Estimated by a model fitted to DFT

## hexagonal boron nitride [P63/mmc, No. 194], Pt hopping between interstitial positions, hexagonal, +2 charge state
ML-estimated r²SCAN results
migration barrier: 0.59 eV

## cassiterite (tin(IV) oxide), complex formed by substitutional Si on the Sn site and Na at an interstitial site
surrogate HSE results
remark: shallow levels aren't counted
double donor level (+/2+) above E_v: 0.15 eV

## monoclinic indium gallium zinc oxide [P2/m, No. 10], complex formed by substitutional Fe on the In site and substitutional La on the Zn site, compositionally ordered alloy
ML-estimated HSE results
binding energy (positive = bound) for Fe_In^{•} + La_Zn^{•} → (Fe_In–La_Zn)^{••}: -0.04 eV

## cubic zinc monosulfide [F-43m, No. 216], Ga hopping between interstitial positions, zinc-blende, +3 charge state
estimated r²SCAN results
migration barrier: 1.35 eV

## 2H-tungsten(IV) selenide [P63/mmc, No. 194], complex formed by substitutional Fe on the W site and substitutional I on the Se site
ML-estimated HSE results
binding energy (positive = bound) for Fe_W′′ + I_Se^{•} → (Fe_W–I_Se)′: 1.04 eV

## indium monophosphide, complex formed by substitutional N on the P site and substitutional Ta on the In site
ML-estimated HSE results
binding energy (positive = bound) for N_P^{×} + Ta_In^{••} → (N_P–Ta_In)^{••}: -0.11 eV

## magnesium monoxide, Pt hopping between interstitial positions, neutral
ML-predicted r²SCAN results
migration barrier: 0.86 eV

## gallium mononitride, complex formed by substitutional Li on the Ga site and substitutional Nb on the Ga site
ML-predicted HSE results
remark: shallow levels aren't counted
acceptor level (−/0) above E_v: 3.04 eV

## theta-aluminum(III) oxide, complex formed by substitutional Ag on the Al site and substitutional N on the O site
estimated HSE results
remark: shallow levels aren't counted
acceptor level (−/0) above E_v: 2.06 eV

## monoclinic HfO2 [P21/c], Si on O's site next to interstitial Cu
estimated HSE results
binding energy (positive = bound) for Si_O^{••••••} + Cu_i^{•} → (Si_O–Cu_i)^{•••••••}: -0.38 eV

## α-SnO [P4/nmm], Lu on Sn's site next to a vacancy of Sn
estimated HSE results
binding energy (positive = bound) for neutral defects: 0.35 eV

## WS2 [P63/mmc], As migration by the interstitial mechanism, bulk 2H, charge 0
ML-predicted HSE results
migration barrier: 0.75 eV